ML-r2SCAN+rVV10 with HSE06 band edges gives F-43m NbRuSb(100) on Fm-3m BaO(100) a valence-band edge of NbRuSb above that of BaO of 1.9 eV.

ML-r2SCAN+rVV10 with HSE06 band edges gives orthorhombic CaTiO3(001) deposited on cubic BaO(100) a valence-band edge of CaTiO3 above that of BaO of -1.5 eV.

ML-r2SCAN+rVV10 with HSE06 band edges predicts that Pnna GeAsSe(001) on Fd-3m Si(110) has a valence-band edge of GeAsSe above that of Si of -0.5 eV.

ML-r2SCAN+rVV10 with HSE06 band edges predicts that Pnma K2SO4(100) on F-43m AlP(110) has a valence-band edge of K2SO4 above that of AlP of -2.1 eV.

ML-r2SCAN+rVV10 with HSE06 band edges predicts that cubic RbBr(110) deposited on orthorhombic BaCu2Se2(100) has a valence-band edge of RbBr above that of BaCu2Se2 of -2.8 eV.

ML-r2SCAN+rVV10 with HSE06 band edges predicts that hexagonal MoS2(0001) deposited on monoclinic LaVO4(010) has a valence-band edge of MoS2 above that of LaVO4 of 2.5 eV.

ML-r2SCAN+rVV10 with HSE06 band edges gives cubic Ba2MgWO6(100) deposited on cubic GaAs(100), coincidence cell 2 a valence-band edge of Ba2MgWO6 above that of GaAs of -2.7 eV.

ML-r2SCAN+rVV10 with HSE06 band edges predicts that orthorhombic Ag3PS4(110) deposited on monoclinic TiS3(101) has a valence-band edge of Ag3PS4 above that of TiS3 of -0.1 eV.

ML-r2SCAN+rVV10 with HSE06 band edges predicts that trigonal MgBr2(0001) deposited on tetragonal CuInSe2(110) has a valence-band edge of MgBr2 above that of CuInSe2 of -2.5 eV.

ML-r2SCAN+rVV10 with HSE06 band edges predicts that cubic Na2S(111) deposited on cubic CdTe(110) has a valence-band edge of Na2S above that of CdTe of -0.6 eV.

ML-r2SCAN+rVV10 with HSE06 band edges predicts that hexagonal InN(11-20) deposited on orthorhombic BaZnF4(010) has a valence-band edge of InN above that of BaZnF4 of 3.8 eV.

ML-r2SCAN+rVV10 with HSE06 band edges gives rhombohedral KPrS2(10-14) deposited on rhombohedral Ba2NF(10-14) (remark: 4f levels left out) a valence-band edge of KPrS2 above that of Ba2NF of -1.1 eV.

ML-r2SCAN+rVV10 with HSE06 band edges predicts that orthorhombic ScAlN2(010) [wurtzite (10-10)] deposited on tetragonal RuIn3(101) has a valence-band edge of ScAlN2 above that of RuIn3 of -1.9 eV.

ML-r2SCAN+rVV10 with HSE06 band edges predicts that tetragonal Ba2ZnN2(001) deposited on tetragonal ScVO4(110) has a valence-band edge of Ba2ZnN2 above that of ScVO4 of 3.4 eV.

ML-r2SCAN+rVV10 with HSE06 band edges predicts that Fm-3m Na2O(110) on Immm Na2PtO2(001) has a valence-band edge of Na2O above that of Na2PtO2 of -1.0 eV.

ML-r2SCAN+rVV10 with HSE06 band edges predicts that tetragonal KAgO(101) deposited on orthorhombic BaMgF4(010) has a valence-band edge of KAgO above that of BaMgF4 of 5.1 eV.

ML-r2SCAN+rVV10 with HSE06 band edges gives P31c Si3N4(10-10) on Pnma YScO3(100), fit 2 a valence-band edge of Si3N4 above that of YScO3 of 2.1 eV.

ML-r2SCAN+rVV10 with HSE06 band edges predicts that cubic CaF2(111) deposited on rhombohedral ScBO3(10-11) has a valence-band edge of CaF2 above that of ScBO3 of -2.2 eV.

ML-r2SCAN+rVV10 with HSE06 band edges gives cubic Li3Sb(100) deposited on rhombohedral CuAlO2(01-12) a valence-band edge of Li3Sb above that of CuAlO2 of 2.7 eV.

ML-r2SCAN+rVV10 with HSE06 band edges predicts that orthorhombic YScO3(001) deposited on cubic Cu2O(110) has a valence-band edge of YScO3 above that of Cu2O of -2.0 eV.

ML-r2SCAN+rVV10 with HSE06 band edges gives monoclinic Y2S3(10-1) deposited on trigonal CaMg2Sb2(0001) a valence-band edge of Y2S3 above that of CaMg2Sb2 of -1.8 eV.

ML-r2SCAN+rVV10 with HSE06 band edges gives monoclinic HfO2(10-1) deposited on tetragonal MnO2(100) a valence-band edge of HfO2 above that of MnO2 of 0.0 eV.

ML-r2SCAN+rVV10 with HSE06 band edges gives I-42d CaGeN2(100) on P-3m1 Ba3MgNb2O9(11-20) a valence-band edge of CaGeN2 above that of Ba3MgNb2O9 of 2.0 eV.

ML-r2SCAN+rVV10 with HSE06 band edges predicts that tetragonal AlInP2(001) [zincblende (100)] deposited on cubic CsPbBr3(100), coincidence cell 2 has a valence-band edge of AlInP2 above that of CsPbBr3 of -0.4 eV.

ML-r2SCAN+rVV10 with HSE06 band edges gives tetragonal CuAlSe2(101) deposited on cubic Gd2O3(110) (remark: 4f levels left out) a valence-band edge of CuAlSe2 above that of Gd2O3 of 2.2 eV.

ML-r2SCAN+rVV10 with HSE06 band edges predicts that tetragonal ZnCN2(100) deposited on cubic BaF2(111) has a valence-band edge of ZnCN2 above that of BaF2 of 3.0 eV.

ML-r2SCAN+rVV10 with HSE06 band edges gives tetragonal MgGeAs2(100) deposited on monoclinic GdNbO4(110) (remark: 4f levels left out) a valence-band edge of MgGeAs2 above that of GdNbO4 of 3.4 eV.

ML-r2SCAN+rVV10 with HSE06 band edges gives cubic AlP(111)A deposited on orthorhombic MgTi2O5(001) a valence-band edge of AlP above that of MgTi2O5 of 3.0 eV.

ML-r2SCAN+rVV10 with HSE06 band edges gives tetragonal BiOCl(001) deposited on cubic TlBr(110), coincidence cell 2 a valence-band edge of BiOCl above that of TlBr of -2.4 eV.

ML-r2SCAN+rVV10 with HSE06 band edges gives monoclinic BiO2(100) deposited on cubic ZnS(110) a valence-band edge of BiO2 above that of ZnS of -0.8 eV.

ML-r2SCAN+rVV10 with HSE06 band edges gives tetragonal HgCdTe2(001) [zincblende (100)] deposited on trigonal CaSb2O6(10-12) a valence-band edge of HgCdTe2 above that of CaSb2O6 of 3.4 eV.

ML-r2SCAN+rVV10 with HSE06 band edges gives Fd-3m Y2Ti2O7(100) on F-43m AgI(100) a valence-band edge of Y2Ti2O7 above that of AgI of -1.7 eV.